Machine-learning estimates, not calculations

P63/mmc Ti2AlN(0001) on P63/mmc Hf(0001) by estimated r2SCAN+rVV10 → work of separation 4.23 J/m²
cubic YIr<sub>2</sub>(111) on rhombohedral Ba<sub>3</sub>Nb<sub>2</sub>O<sub>8</sub>(0001) by estimated r2SCAN+rVV10 (remark: this method failed a lab check: work of separation) → work of separation 1.21 J/m²
cubic FeNi<sub>3</sub>(111) on cubic CdSe(100) by estimated r2SCAN+rVV10 (remark: this method failed a lab check: work of separation) → work of separation 1.94 J/m²
Ce(001) coating on ruthenium diboride-structured RuB<sub>2</sub>(210) by estimated r2SCAN+rVV10 (remark: this method has passed no lab check, and failed one on pairs that react) → work of separation 3.79 J/m²
Pd(111) coating on MnP-structured NiGe(111) by estimated r2SCAN+rVV10 (remark: this method has passed no lab check, and failed one on pairs that react) → work of separation 3.8 J/m²
C2/m TaAs2(20-1) on I4/mcm BaTe2(112) by estimated r2SCAN+rVV10 (remark: this method failed a lab check: work of separation) → work of separation 1.01 J/m²
orthorhombic SrV<sub>2</sub>O<sub>6</sub>(001) on cubic Ge(110) by estimated r2SCAN+rVV10 → work of separation 0.7 J/m²
rhombohedral Ti<sub>2</sub>O<sub>3</sub>(0001) on cubic PbSe(111) by estimated r2SCAN+rVV10 (remark: this method failed a lab check: work of separation) → work of separation 1.44 J/m²
tetragonal CuAl<sub>2</sub>(101) on hexagonal Al<sub>5</sub>C<sub>3</sub>N(0001) by estimated r2SCAN+rVV10 (remark: this method failed a lab check: work of separation) → work of separation 1.17 J/m²
R-3m RbNdO2(10-14) on Fm-3m Rb2Se(110) by estimated r2SCAN+rVV10 → work of separation 0.41 J/m²
bcc Mo(111) on rhombohedral Bi<sub>2</sub>GeTe<sub>4</sub>(0001) by estimated r2SCAN+rVV10 (remark: this method failed a lab check: work of separation) → work of separation 2.06 J/m²
In(101) on Ti-ended CaTiO3(010) (orthorhombic perovskite structure) by estimated r2SCAN+rVV10 (remark: this method failed a lab check: a work of adhesion's change between two substrates) → work of separation 0.61 J/m²
monoclinic Pt<sub>3</sub>Si(11-1) on cubic NaCl(110) by estimated r2SCAN+rVV10 (remark: this method failed a lab check: work of separation) → work of separation 0.65 J/m²
rhombohedral Ti<sub>2</sub>O<sub>3</sub>(11-20) on tetragonal Nb<sub>4</sub>N<sub>5</sub>(100) by estimated r2SCAN+rVV10 → work of separation 1.75 J/m²
Zn(0001) coating on Zr-terminated orthorhombic perovskite-structured SrZrO<sub>3</sub>(010) by estimated r2SCAN+rVV10 (remark: this method failed a lab check: a work of adhesion's change between two substrates) → work of separation 0.81 J/m²
P-3m1 SiTe2(01-11)/R-3 BaSnF6(10-10) by estimated r2SCAN+rVV10 (remark: this method failed a lab check: work of separation) → work of separation 0.21 J/m²
Pm-3m BaZrO3(110) on Fm-3m SnF3(100) by estimated r2SCAN+rVV10 → work of separation 1.36 J/m²
trigonal BaMg<sub>2</sub>P<sub>2</sub>(0001) on orthorhombic MoO<sub>3</sub>(100) by estimated r2SCAN+rVV10 → work of separation 0.95 J/m²
Sc(0001) coating on Si-terminated A15-structured Mo<sub>3</sub>Si(110) by estimated r2SCAN+rVV10 (remark: this method has passed no lab check, and failed one on pairs that react) → work of separation 3.77 J/m²
cubic TiIr<sub>3</sub>(100) on cubic TmAu(100) by estimated r2SCAN+rVV10 → work of separation 4.43 J/m²
Pm-3m Ni3Ge(110) on Pbam Y4C5(010) by estimated r2SCAN+rVV10 → work of separation 4.53 J/m²
P6422 TaSi2(10-10) on P-31m Ta2N(0001) by estimated r2SCAN+rVV10 → work of separation 4.47 J/m²
cubic LuRh<sub>2</sub>(110) on C15 YNi<sub>2</sub>(110) by estimated r2SCAN+rVV10 → work of separation 4.84 J/m²
fluorite-type NiSi<sub>2</sub>(111) on rhombohedral Sb(0001) by estimated r2SCAN+rVV10 → work of separation 0.64 J/m²
TiN(001) coating on β-NaFeO2-structured LiGaO<sub>2</sub>(100) by estimated r2SCAN+rVV10 (remark: this method failed a lab check: a work of adhesion's change between two substrates) → work of separation 1.69 J/m²
rhombohedral MoB<sub>2</sub>(10-11) on orthorhombic Mo<sub>2</sub>C(101) by estimated r2SCAN+rVV10 → work of separation 5.07 J/m²
B2 TiTc(110) on L12 ScRh<sub>3</sub>(110) by estimated r2SCAN+rVV10 → work of separation 4.76 J/m²
Fm-3m HfN(100) on Pm-3m ErMg(111) by estimated r2SCAN+rVV10 → work of separation 2.12 J/m²
hexagonal PbI<sub>2</sub>(0001) [4H polytype] on hexagonal Si<sub>3</sub>N<sub>4</sub>(0001) by estimated r2SCAN+rVV10 → work of separation 0.5 J/m²
rhombohedral AgInO<sub>2</sub>(01-12) on tetragonal AgGaS<sub>2</sub>(110) by estimated r2SCAN+rVV10 → work of separation 0.81 J/m²
hexagonal Ru(10-11) on orthorhombic PdSi(111) by estimated r2SCAN+rVV10 → work of separation 4.47 J/m²
orthorhombic Sr<sub>2</sub>SnS<sub>4</sub>(100) on cubic CdSe(110) by estimated r2SCAN+rVV10 → work of separation 0.77 J/m²